Approximate values from a learned model for possibly hypothetical materials

We ran ML-DFT-r2SCAN on the (101) surface of Sr2In7P6 (space group P-421m) and found that its work function is 3.77 eV.

When Li2ZrN2 (space group P-3m1) is calculated with ML-r2SCAN+rVV10, the effective mass of electrons is 0.70 m0.

When ytterbium orthoaluminate perovskite is calculated with ML-r2SCANh, the optical permittivity ε_opt is 3.75.

When amorphous La51As49 oxynitride with 6% N is calculated with ML-DFT-r2SCAN (remark: a learned potential made the glass), the formation energy is -2.76 eV per atom.

We ran ML-r2SCAN+rVV10 on BaIn4Te7 (space group Ccc2, #37) and found that its effective mass of electrons is 0.30 m0.

When Ga4As2O11 (space group P21/c, #14) is calculated with ML-DFT-HSE06, the predicted band gap is 3.84 eV.

When CaSi5S5 (space group R-3m, #166) is calculated with ML-HSEsol, the predicted band gap is 1.37 eV.

We ran ML-r2SCAN+rVV10 with HSE06 band edges on monoclinic ZrO2(110) grown on AgCuS(001) and found that its hole barrier from the film into the substrate is -2.66 eV.

We ran ML-r2SCAN+rVV10 on amorphous Ga41W11Se48 (remark: a learned potential made the glass) and found that its elastic modulus is 50.9 GPa.

When Nb3Sb2Rh5O20 (space group I41md, #109) is calculated with ML-DFT-r2SCAN, the mh* is 4.0 m0.

We ran ML-DFT-r2SCAN on crystalline Al on an amorphous ZrO2 substrate, with 4.5 interfacial O atoms per nm² (remark: a learned potential made the glass; this method failed a lab check) and found that its EWF is 3.53 eV.

When amorphous tungsten-tellurium-selenium (5 at.% W, 7 at.% Te and 88 at.% Se) is calculated with ML-r2SCAN+rVV10 (remark: a learned potential made the glass), the gravimetric density is 4.47 g/cm³.